# Estimates from a network trained on simulations for materials that may not exist

When F-43m CdTe(110) on I-4 Cu2ZnSnS4(100) is calculated with ML-r2SCAN+rVV10 with HSE06 band edges, the valence band offset Ev(CdTe) − Ev(Cu2ZnSnS4) is 0.10 eV.

When a (012)-oriented surface of Al2Ga [Pnma, no. 62] is calculated with ML-DFT (r2SCAN), the vacuum work function is 4.14 eV.

When KLiTcBr6 [C2/c, no. 15] is calculated with ML-hybrid DFT (HSE06), the estimated VBM–CBM gap is 2.68 eV.

We ran ML-DFT (r2SCAN) on a (001)-oriented surface of (SeF6)(F2) [C2/c, no. 15] and found that its γ_surf is 0.03 J/m2.

When a (0001)-oriented surface of ZnAlBO4 [R-3, no. 148] is calculated with ML-DFT (r2SCAN), the valence band maximum below the vacuum level is 6.26 eV.

We ran ML-r2SCAN+rVV10 with HSE06 band edges on tetragonal BAsO4 (100) contacted by fcc Al (111) (remark: this method failed a lab check) and found that its φBn is 1.02 eV.

When the IrO2 (110)/GaTe monolayer junction is calculated with ML-r2SCAN+rVV10 with HSE06 band edges (remark: this method failed a lab check), the φBn is 1.35 eV.

When HoHfMn3Nb [Immm, no. 71] is calculated with ML-DFT (r2SCAN), the E_f is -0.04 eV per atom.

We ran ML-DFT (r2SCAN) on Ca2Zr7O16 [R-3, no. 148] and found that its conduction-band effective mass is 4.3 m_e.

We ran ML-hybrid DFT (HSE06) on AcBiLu2O6 [Pmc21, no. 26] and found that its E_f is -2.96 eV per atom.

We ran ML-hybrid DFT (HSE06) on Ba2SnSe2S2 [C2/m] and found that its electronic dielectric constant is 5.42.

When Pt3In5 [C2/m] is calculated with ML-hybrid DFT (HSE06), the estimated VBM–CBM gap is 0.00 eV.

We ran ML-DFT (r2SCAN) on Na2MgThS4 [P2/m, no. 10] and found that its hole effective mass is 1.62 m_e.

When Sr3MgTe4 [R-3m, no. 166] is calculated with ML-DFT (r2SCAN), the estimated VBM–CBM gap is 2.07 eV.

When the cubic NaBr (100)/tetragonal Cs2HgO2 (001) heterointerface is calculated with ML-r2SCAN+rVV10 with HSE06 band edges, the valence band offset Ev(NaBr) − Ev(Cs2HgO2) is -2.16 eV.

When the (011) surface of Au5Tl3 [Cmcm] is calculated with ML-DFT (r2SCAN), the vacuum work function is 4.12 eV.

We ran ML-DFT (r2SCAN) on SrCdTeO [C2, no. 5] (absolute temperature 300 K) and found that its lattice contribution to thermal conductivity in the isotopically pure limit is 1.52 W m-1 K-1.

We ran ML-DFT (r2SCAN) on K3AlO3 [I4/mmm, no. 139] and found that its bulk modulus B0 is 47.5 GPa.

When a (111)-oriented surface of K5CoO2Se [P4/mmm, no. 123] is calculated with ML-DFT (r2SCAN), the γ_surf is 0.30 J/m2.

When amorphous (In2O3)0.412(La2O3)0.269(SnO2)0.319 is calculated with ML-r2SCAN+rVV10 (remark: a learned potential made the glass), the E is 96 GPa.

We ran ML-r2SCAN+rVV10 on LaAsTe [C2/m, no. 12] and found that its E_f is -1.47 eV per atom.

We ran ML-r2SCAN+U+rVV10 on CuMn5Cl12 [P-1, no. 2] and found that its conduction-band effective mass is 8.3 m_e.

We ran ML-DFT (r2SCAN) on Au2Ga2SeS3 [C2, no. 5] and found that its E_f is -0.47 eV per atom.

When ZnO (000-1) contacted by RhBi is calculated with ML-DFT (r2SCAN), the interface energy E_int is 1.19 J/m2.

When MgIn2Ga2O7 [P63mc, no. 186] is calculated with ML-r2SCANh, the total (electronic + ionic) dielectric constant is 10.1.

We ran ML-r2SCAN+rVV10 on a film of cubic SiGe (110) on fcc Au (110), fit 2 (remark: this method failed a lab check) and found that its work of separation (WoS) is 2.30 J/m2.

We ran ML-hybrid DFT (HSE06) on K2RbHgF8 [P-1, no. 2] and found that its estimated VBM–CBM gap is 2.00 eV.

We ran ML-r2SCAN+rVV10 with HSE06 band edges on Fm-3m ThO2(111) on Pm-3m KMnF3(100) and found that its valence band offset Ev(ThO2) − Ev(KMnF3) is -0.84 eV.

When AlGaAs2 (001) contacted by PdTe2 is calculated with ML-r2SCAN with HSE06 band edges (remark: this method failed a lab check), the φBn is 1.05 eV.

When Al on Si's site in SiO2 [P63mc] is calculated with ML-r2SCAN+rVV10 with HSE06 band edges (remark: further charges may be stable), the transition level ε(0/-) measured from the VBM is 2.37 eV.

When Si_P in NaP [P212121, no. 19] (defect formation energy minimized over growth conditions) is calculated with ML-r2SCAN with HSE06 band edges (remark: further charges may be stable), the formation energy (EF = Eg/2) is 1.39 eV.

We ran an ML model of a dielectric-dependent hybrid + spin-orbit coupling on SrSn0.75Ti0.25O3/Ba0.5Pb0.5Sn0.25Ti0.75O3 on SrSnO3(001) (remark: this method failed a lab check) and found that its conduction band offset Ec(Ba0.5Pb0.5Sn0.25Ti0.75O3) − Ec(SrSn0.75Ti0.25O3) is -1.28 eV.